Task: estimate the ML-DFT-r2SCAN result for PtZn on AlN(000-1).
Answer: interface energy 1.9 J/m²